Rough figures, taken from calculations and perturbed at random

formula; space group; case; method; remark; result
alpha-quartz SiO2; -; Hf on the Si sublattice as a nearest neighbour of substitutional As on the Si site; approximate HSE06; "As_Si–Hf_Si(-1) has rearranged away from the named sites; the host may rearrange around As_Si–Hf_Si(-1)"; complex binding energy for total charge -1 1.53 eV
zinc-blende GaAs; F-43m; substitutional Zn on the Ga site next to the Se-on-As substitution; approximate HSE06; -; pair binding energy (Se_As(+1) + Zn_Ga(-1) → Se_As–Zn_Ga(0)) 0.27 eV
monoclinic HfO2; -; Mg on Hf's site next to interstitial H; approximate HSE06; -; complex binding energy with E_F at the conduction band's bottom -0.11 eV
bixbyite In2O3; Ia-3; complex of a vacant In site and Zn occupying one In site at nearest-neighbour separation; approximate HSE06; the host may rearrange around Zn_In–v_In(0); pair binding energy for a Fermi level at mid-gap 0.81 eV
zinc-blende InP; -; single P atom replacing In with P at a site normally held by In as its nearest neighbour; approximate HSE06; -; charge-neutral pair binding energy 0.64 eV
wurtzite GaN; -; sulfur on the nitrogen site next to a fluorine interstitial; approximate HSE06; F_i can rearrange into a lower defect; binding energy for E_F pinned at the conduction band's bottom 0.62 eV
beta-Ga2O3; C2/m; interstitial Li adjacent to the Fe-on-Ga substitution; approximate HSE06; -; defect-pair binding energy for Fe_Ga(+1) + Li_i(+1) → Fe_Ga–Li_i(+2) -0.24 eV
sapphire (Al2O3); -; single Ge atom replacing Al immediately neighbouring substitutional Ti on the Al site; approximate HSE06; some electrons of Ge_Al(-3) may be the host's own; charge-conserving binding energy for Ge_Al(-3) + Ti_Al(-1) → Ge_Al–Ti_Al(-4) -0.81 eV
4H-SiC; P63mc; extra, interstitial hydrogen atom beside oxygen in place of one carbon atom; approximate HSE06; -; binding energy evaluated at mid-gap 1.89 eV
c-Si; -; Al_Si substitutional defect and one Te atom in place of a host Si atom side by side; approximate HSE06; -; charge-neutral pair binding energy 2 eV
wurtzite AlN; P63mc; Sc at a site normally held by Al as a nearest neighbour of Be occupying one Al site; approximate HSE06; -; binding energy of the pair in charge state 0 0.14 eV
cubic Y2O3; Ia-3; N_O substitutional defect next to Si occupying one Y site; approximate HSE06; -; binding energy of the pair in charge state +3 1.83 eV